Wherever a method is named below, the value is a machine-learned estimate of what it would give, not a calculation or measurement. Some random noise has been added.

For reference, the ML-HSE06 E_bind (neutral defects, > 0 is attractive) for Mo_Si–In_Si in diamond cubic Si is -0.2 eV.
Based on ML-HSE06, the binding energy of the complex for neutral defects (positive means attraction) for a substitutional Cu impurity at the Si site adjacent to a substitutional Cd impurity at the Si site (CuSi–CdSi) in zinc-blende Si₀.₅Ge₀.₅ (chemically ordered alloy) is estimated at about 0.72 eV.
For substitutional Al complexed with a Co interstitial in germanium, we find the ML-HSE06 binding energy Eb (neutral defects, > 0 is attractive) to be 1.0 eV.
Using ML-HSE06, we find that the binding energy (positive if they attract) (between neutral defects) for the F_i–Al_i center in zinc-blende GeSi (ordered alloy phase) is about 1.2 eV.
Evaluating the binding energy (energy cost of separating the pair) for neutral defects for a H–Hf defect pair (H$_{Si}$–Hf$_{Ge}$) in zinc-blende SiGe (F$\bar{4}$3m, alloy with ordered site occupancy) with ML-HSE06 gives about 2.00 eV.
